Surrogate-model predictions

1. ferroelectric orthorhombic HfO2, nearest-neighbour configuration of one P atom in place of a host Hf atom and substitutional F on the O site: estimated HSE06 (remark: shallow levels aren't counted) transition level above valence band (0/-2) 4.88 eV
2. rutile SnO2, nearest-neighbour pair of Zr on the Sn sublattice and one Ta atom in place of a host Sn atom: estimated HSE06 binding energy (positive if they attract) (between neutral defects) 0.16 eV
3. SiC, H_C–V_C complex in the +1 charge state, 3C: surrogate r2SCAN migration barrier 2.71 eV
4. hafnon (HfSiO4), La on Si's site next to P on O's site: surrogate HSE06 (remark: shallow levels aren't counted) (+6/+4) level measured from the valence band maximum 1.06 eV
5. c-Si, Hf_Si-Cr_i complex: ML-estimated HSE06 energy released by the reaction Hf_Si(0) + Cr_i(+1) → Hf_Si–Cr_i(+1) 0.31 eV
6. β-Ga2O3, Be_i defect immediately neighbouring one Ni atom in an interstitial position: estimated HSE06 binding energy for E_F pinned at the conduction band's bottom 0.43 eV
7. zinc-blende CdTe, Ag on Cd's site next to Zn on Cd's site: surrogate HSE06 binding energy (positive if they attract) (Ag_Cd(-1) + Zn_Cd(0) → Ag_Cd–Zn_Cd(-1)) 0.02 eV
8. zincite (ZnO), nearest-neighbor pair of Sc replacing a Zn atom and La at a Zn site: estimated HSE06 binding energy associated with La_Zn(+1) + Sc_Zn(+1) → La_Zn–Sc_Zn(+2) -0.36 eV